Surrogate-model predictions

Task: estimate the surrogate r2SCAN+rVV10 result for YB6(110) [Pm-3m]/TaIr3(100) [Pm-3m].
Answer: ideal work of separation (W_sep) 4.41 J/m²